Estimates, from a fitted model

ML-estimated coefficient of thermal expansion [ppm/K]:
SrMn(SnO3)2: 9
Fe1 Ni1 Sn1 V1: 14
TaNb$_{0.9604}$Sc$_{0.0196}$: 7.0
Sn$_{0.95}$F$_{0.05}$: 19
Ag1 P1 Zn1: 17
Ba5SrGd2O9: 13
Fe5 Na1 O8: 11
Ru1 Sb1 Zr1: 9